Calculated results with some random noise added

Calculations on the N_i-O_i complex in silicon with approximate HSE06 yield a binding energy evaluated at mid-gap of 1.93 eV.
With approximate HSE06, we obtain for C on O's site next to Ge on Si's site in α-quartz SiO2 (remark: C_O–Ge_Si(+3) can rearrange into a lower defect; C_O–Ge_Si(+3) has rearranged away from the named sites; C_O–Ge_Si(+3) may not be converged; C_O–Ge_Si can rearrange into a lower defect; the host may rearrange around C_O–Ge_Si(+3)) a complex binding energy for total charge +3 of 1.87 eV.
With approximate HSE06, we obtain for C on S's site next to O on S's site in 2H-MoS2 (remark: C_S–O_S(-1) has its parts in two layers) a pair binding energy (C_S(-1) + O_S(0) → C_S–O_S(-1)) of -0.22 eV.
With approximate HSE06, we obtain for the Ti_Si substitutional defect directly beside the F_i defect in 4H-SiC (P63mc) a binding energy (positive if they attract) (Ti_Si(0) + F_i(+1) → Ti_Si–F_i(+1)) of 0.92 eV.
With approximate HSE06, we obtain for N substituting for O next to Al at a site normally held by Sn in tetragonal rutile SnO2 (remark: Al_Sn–N_O(+3) has rearranged away from the named sites; N_O(+4) may not be converged; the host may rearrange around N_O(+4)) a binding energy of the pair in charge state +3 of 3.82 eV.
With approximate HSE06, we obtain for C on O's site next to Sr on Hf's site in o-HfO2 (Pca21) a fixed-charge binding energy (q = -1) of 1.28 eV.
Calculations on Y on Sn's site next to interstitial H in alpha-SnO (P4/nmm) with approximate HSE06 yield a neutral binding energy of 0.98 eV.
Calculations on a vacant B site adjacent to the O_N substitutional defect in c-BN with approximate HSE06 yield a binding energy (positive if they attract) (O_N(+1) + v_B(-2) → O_N–v_B(-1)) of 3.73 eV.
With approximate HSE06, we obtain for Hf on Ga's site next to a vacancy of O in β-Ga2O3 an equilibrium binding energy at the conduction band's bottom of -0.6 eV.
Calculations on substitutional Mo on the In site and C at a site normally held by O side by side in bixbyite In2O3 with approximate HSE06 (remark: a level of C_O–Mo_In may be missing) yield a pair binding energy at total charge +1 of 2.21 eV.
With approximate HSE06, we obtain for Li on Mg's site next to N on O's site in rock-salt MgO a complex binding energy for total charge -1 of 0 eV.
Calculations on a single C atom replacing O immediately neighbouring substitutional Al on the Zr site in HfZrO4 (Pc) (an ordered alloy) with approximate HSE06 (remark: the host may rearrange around C_O(+4)) yield a binding energy (Fermi level at mid-gap) of 2.71 eV.
Calculations on interstitial N directly beside the Hf-on-Al substitution in wurtzite AlN with approximate HSE06 yield a complex binding energy, Hf_Al(+1) + N_i(-3) → Hf_Al–N_i(-2) of 2.97 eV.
Calculations on the first-neighbour pair formed by Sn at a site normally held by C and one O atom in place of a host C atom in C (Fd-3m) with approximate HSE06 yield a binding energy (positive if they attract) (O_C(+1) + Sn_C(0) → O_C–Sn_C(+1)) of 3.01 eV.
Calculations on C substituting for O with Zn at a site normally held by Al as its nearest neighbour in alpha-Al2O3 with approximate HSE06 yield a binding energy (attraction positive) for C_O(+2) + Zn_Al(-1) → C_O–Zn_Al(+1) of 1.78 eV.
Calculations on Zn occupying one Ga site paired with a vacancy left by a missing N atom at nearest-neighbour distance in wurtzite GaN with approximate HSE06 yield a charge-conserving binding energy for Zn_Ga(-1) + v_N(+1) → Zn_Ga–v_N(0) of 1.1 eV.